Properties predicted by machine learning (not simulated directly)

LiZnPO4·H2O (Pna21)
functional: ML-r2SCAN meta-GGA
heat of formation: -1.92 eV atom⁻¹